Estimated by a model fitted to DFT

Ca on Hf's site next to Lu on Hf's site in HfO2 (Pca21) was studied in ML-HSE06, where its binding energy of the -1 complex equals 0.33 eV. Substitutional Al on the Si site immediately neighbouring Bi occupying one C site in 4H-SiC was studied in ML-estimated HSE06, where its neutral binding energy equals 3.32 eV. The Zr monovacancy paired with the Be_Zr substitutional defect at nearest-neighbour distance in monoclinic ZrO2 was studied in surrogate HSE06, where its binding energy for Be_Zr(-2) + v_Zr(0) → Be_Zr–v_Zr(-2) equals 1.01 eV. Within ML-predicted r2SCAN, Se on interstitial sites, q = -2 in bixbyite Sc2O3 is found to have an energy barrier for diffusion (excluding formation) of 1.89 eV. Cd on Al's site next to Ta on Al's site in α-Al2O3 was studied in ML-estimated HSE06 (remark: shallow levels aren't counted), where its E(0/-1) − E_VBM equals 6.33 eV. Within surrogate HSE06, an extra Co atom between lattice sites directly beside the Te-on-Si substitution in silicon is found to have a binding energy of the +2 complex of -0.22 eV. Within estimated HSE06, interstitial Ni next to In substituting for Ga in wurtzite GaN (P63mc) is found to have a fixed-charge binding energy for In_Ga(0) + Ni_i(+1) → In_Ga–Ni_i(+1) of 0.05 eV. Within surrogate HSE06, substitutional F on the O site adjacent to the Ge_Hf substitutional defect in Hf0.5Zr0.5O2 in hafnia's polar orthorhombic form, with Hf and Zr in alternate (001) planes is found to have a binding energy (positive if they attract) (F_O(+1) + Ge_Hf(-2) → F_O–Ge_Hf(-1)) of 0.73 eV. A complex of Ni at a site normally held by Al and the Y-on-Al substitution at nearest-neighbour separation in wurtzite AlN was studied in estimated HSE06, where its binding energy of the +1 complex equals 0.23 eV. A nearest-neighbor pair of Zr replacing a Si atom and a Sc atom occupying a Si site in α-quartz SiO2 was studied in ML-HSE06, where its binding energy (positive if they attract) (Sc_Si(0) + Zr_Si(0) → Sc_Si–Zr_Si(0)) equals 0.32 eV. Within ML-r2SCAN, Ti interstitial carrying total charge 0 in Si3N4 (P63/m) (β-phase) is found to have a long-range migration barrier of 0.66 eV. Within ML-HSE06, a complex of the V_Ge defect and Te substituting for O at nearest-neighbour separation in alpha-quartz GeO2 (P3121) is found to have a binding energy (positive if they attract) (Te_O(0) + v_Ge(0) → Te_O–v_Ge(0)) of 6.31 eV. Within estimated r2SCAN, Si_Ga with a neighbouring V_Ga, q = -2 in zinc-blende GaSb is found to have a migration barrier of 1.86 eV. The first-neighbour pair formed by a single Be interstitial and substitutional As on the O site in InGaZnO4 (P2/m) (an ordered alloy) was studied in ML-estimated HSE06 (remark: shallow levels aren't counted), where its transition level above valence band (+7/+5) equals 0.36 eV.